Estimated by a model fitted to DFT

Q: What does ML-predicted HSE06 give for a defect pair of Fe incorporated on the Al sublattice and Ga incorporated on the Al sublattice (Fe_Al–Ga_Al) in α-Al2O3 (remark: shallow levels aren't counted)?
A: The transition level below conduction band (+2/+1) is 7.6 eV.

Q: What does surrogate HSE06 give for interstitial Cl next to interstitial Ni in diamond cubic Si (Fd-3m) (remark: shallow levels aren't counted)?
A: The transition level below conduction band (+1/0) is 0.12 eV.

Q: What does ML-HSE06 give for a defect pair of F incorporated on the As sublattice and N incorporated on the As sublattice (F_As–N_As) in ZB GaAs (remark: shallow levels aren't counted)?
A: The transition level below conduction band (+1/0) is 0.68 eV.

Q: What does surrogate HSE06 give for a defect pair of Fe incorporated on the Hf sublattice and Mn in an interstitial position (Fe_Hf–Mn_i) in polar orthorhombic HfO2 (Pca21, orthorhombic) (remark: shallow levels aren't counted)?
A: The transition level below conduction band (-2/-3) is 1.02 eV.

Task: estimate the ML-predicted HSE06 result for interstitial K next to interstitial N in zinc-blende SiGe (F-43m) (an ordered alloy) (remark: shallow levels aren't counted).
Answer: transition level below conduction band (+1/0) 1 eV

Task: estimate the ML-predicted HSE06 result for a defect pair of Ba incorporated on the Ge sublattice and Cd incorporated on the Ge sublattice (Ba_Ge–Cd_Ge) in α-quartz GeO2 (P3121, trigonal) (remark: shallow levels aren't counted).
Answer: transition level below conduction band (-3/-4) 1.41 eV

Q: What does estimated HSE06 give for a defect pair of Y incorporated on the Si sublattice and an O interstitial (Y_Si–O_i) in α-quartz SiO2 (P3221, trigonal) (remark: shallow levels aren't counted)?
A: The transition level below conduction band (0/-1) is 4.8 eV.

Task: estimate the ML-estimated HSE06 result for Zn on La's site next to interstitial K in hexagonal La2O3 (P-3m1) (remark: shallow levels aren't counted).
Answer: transition level below conduction band (+2/+1) 4.72 eV

Task: estimate the ML-estimated HSE06 result for Te on O's site next to Zn on Ga's site in beta-Ga2O3 (C2/m) (remark: shallow levels aren't counted).
Answer: transition level below conduction band (+5/+3) 3.17 eV

Q: What does ML-estimated HSE06 give for a defect pair of Cd incorporated on the Zr sublattice and Ti incorporated on the Zr sublattice (Cd_Zr–Ti_Zr) in HfZrO4 (Pc, monoclinic) (alloy in an ordered configuration) (remark: shallow levels aren't counted)?
A: The transition level below conduction band (+1/0) is 4.99 eV.

Task: estimate the ML-estimated HSE06 result for Li on Sn's site next to Re on Sn's site in rutile SnO2 (remark: shallow levels aren't counted).
Answer: transition level below conduction band (0/-1) 0.05 eV

Task: estimate the estimated HSE06 result for a defect pair of Sr incorporated on the Mo sublattice and a S monovacancy (Sr_Mo–V_S) in 2H-MoS2 (P63/mmc, hexagonal) (remark: shallow levels aren't counted).
Answer: transition level below conduction band (0/-1) 0.82 eV

Q: What does estimated HSE06 give for a defect pair of Cl incorporated on the C sublattice and a C monovacancy (Cl_C–V_C) in 3C-SiC (remark: shallow levels aren't counted)?
A: The transition level below conduction band (+4/+3) is 1.98 eV.

Task: estimate the ML-estimated HSE06 result for a defect pair of La incorporated on the Zn sublattice and an O interstitial (La_Zn–O_i) in InGaZnO4 (P2/m, monoclinic) (alloy in an ordered configuration) (remark: shallow levels aren't counted).
Answer: transition level below conduction band (+1/-1) 0.92 eV

Q: What does surrogate HSE06 give for a defect pair of H in an interstitial position and vanadium in an interstitial position in bixbyite In2O3 (remark: shallow levels aren't counted)?
A: The transition level below conduction band (+3/+2) is 0.67 eV.

Task: estimate the surrogate HSE06 result for a defect pair of Be incorporated on the Ga sublattice and Sr incorporated on the Ga sublattice (Be_Ga–Sr_Ga) in wurtzite GaN (remark: shallow levels aren't counted).
Answer: transition level below conduction band (0/-1) 2.34 eV

Q: What does surrogate HSE06 give for a defect pair of In incorporated on the Zr sublattice and N in an interstitial position (In_Zr–N_i) in monoclinic ZrO2 (P21/c, monoclinic) (remark: shallow levels aren't counted)?
A: The transition level below conduction band (0/-2) is 2.37 eV.